# Machine-learning estimates for real and hypothetical materials

When V₆Ti (space group R-3, no. 148) is calculated with ML-DFT-r2SCAN, the optical absorption per unit volume of a small spherical particle in water between 400 and 700 nm is 10.8 μm²/μm³.
We ran ML-DFT-r2SCAN on Sr₄MgAg (space group P4/mmm, no. 123) and found that its optical absorption per unit volume of a small spherical particle in water between 400 and 700 nm is 55.4 μm²/μm³.
We ran ML-DFT-r2SCAN on Au2N (space group Immm) and found that its optical absorption per unit volume of a small spherical particle in water between 400 and 700 nm is 16.7 μm²/μm³.
We ran ML-DFT-r2SCAN on V₂Pt₅Ga (space group Pbam, no. 55) and found that its optical absorption per unit volume of a small spherical particle in water between 400 and 700 nm is 9.3 μm²/μm³.
When Ga₆FeRuRh₈ (space group Pmm2, no. 25) is calculated with ML-DFT-r2SCAN, the optical absorption per unit volume of a small spherical particle in water between 400 and 700 nm is 12.6 μm²/μm³.
When Mo₃PdC₃ (space group C2/c, no. 15) is calculated with ML-DFT-r2SCAN, the optical absorption per unit volume of a small spherical particle in water between 400 and 700 nm is 13.0 μm²/μm³.
When Er6Tm12Be3Al2Sb4 (space group Cmm2) is calculated with ML-r2SCAN+rVV10, the optical absorption per unit volume of a small spherical particle in water between 400 and 700 nm is 19.5 μm²/μm³.
When Hf₆GaSn (space group Pm-3, no. 200) is calculated with ML-DFT-r2SCAN, the optical absorption per unit volume of a small spherical particle in water between 400 and 700 nm is 15.9 μm²/μm³.
We ran ML-DFT-r2SCAN on Sc2Ti9Cu3Ni3 (space group Pmm2) and found that its optical absorption per unit volume of a small spherical particle in water between 400 and 700 nm is 14.7 μm²/μm³.
We ran ML-DFT-r2SCAN on Sr2Pt2Ti (space group P-3) and found that its optical absorption per unit volume of a small spherical particle in water between 400 and 700 nm is 22.0 μm²/μm³.
When Sr₃Ga₄Co₃Ge₂Ir (space group P-62m, no. 189) is calculated with ML-DFT-r2SCAN, the optical absorption per unit volume of a small spherical particle in water between 400 and 700 nm is 19.1 μm²/μm³.
When Be₂Ni₂₉BiP₃ (space group P4/nmm, no. 129) is calculated with ML-DFT-r2SCAN, the optical absorption per unit volume of a small spherical particle in water between 400 and 700 nm is 15.6 μm²/μm³.
When Y₄Hf₆Zr₁₂Ag₈Pd₅ (space group R-3m, no. 166) is calculated with ML-DFT-r2SCAN, the optical absorption per unit volume of a small spherical particle in water between 400 and 700 nm is 17.0 μm²/μm³.
We ran ML-DFT-r2SCAN on Ir₂In₂Si (space group Immm, no. 71) and found that its optical absorption per unit volume of a small spherical particle in water between 400 and 700 nm is 19.7 μm²/μm³.
We ran ML-DFT-r2SCAN on Y₃Ag₂Hg₇ (space group R-3m, no. 166) and found that its optical absorption per unit volume of a small spherical particle in water between 400 and 700 nm is 20.2 μm²/μm³.
We ran ML-DFT-r2SCAN on Ca₂NiAs₃ (space group Fmmm, no. 69) and found that its optical absorption per unit volume of a small spherical particle in water between 400 and 700 nm is 14.7 μm²/μm³.